Estimates for ideal, clean interfaces

Calculations on cubic ScPt (111) covered by cubic Ca (100) with ML-estimated r2SCAN+rVV10 yield an interface separation energy of 2.4 J m⁻².

With ML-estimated r2SCAN+rVV10, we obtain for P4/mmm FePt(001) on C2/c Bi2Ti4O11(201) (remark: this method failed a lab check: work of separation) an interface separation energy of 2.18 J m⁻².

With ML-estimated r2SCAN+rVV10, we obtain for Li(110) on GaN(11−20) (wurtzite structure) (remark: this method failed its lab check) a work of interfacial separation per unit area of 1.84 J m⁻².

Calculations on NaTaO3 (120) covered by Cu (111) with ML-estimated r2SCAN+rVV10 (remark: this method failed a lab check: a work of adhesion's change between two substrates) yield a work of interfacial separation per unit area of 0.74 J m⁻².